Estimates, from a fitted model

For each compound: ML-estimated total thermal conductivity [W/(m K)]; ML-estimated shear modulus [GPa]
Mg6Fe4Si7O26 = 6.2 85
Sm5Fe2Te2 (Cmcm) = 1.4 27.5
LiY₀.₁₄Lu₀.₈₆F₄ (I4₁/a) = 4.1 35.5
TaMo₂S₄ (C2/m) = 3.7 65
Lu₁.₅Yb₀.₅Ge₂S₇ = 1.6 23.7
Cu0.55Ag0.4In0.75Ga0.25Te2 = 1.4 18.2
TeS = 1.9 12.4
Pd₁₇O₁₅ (Pm3̄m) = 17 38.7
As1.7P0.3Pb8O13 = 1.0 18.4
Li₇TaAs₄ = 2.6 26.4
Sr₃InAs₃ = 1.2 26.0
Rb₃Bi₂I₆Cl₃ = 0.24 6.9
NbCoGe = 7.4 106
RbLu(WO₄)₂ = 2.7 38.3
CsAg5S3 = 0.23 13.1
CaGeN2 = 13 64
Cs₃NaHg₆Br₁₅Cl = 0.23 6.6
Cu₀.₆₁₂Li₀.₀₆₈Na₀.₃GeTe₂ = 0.8 14.9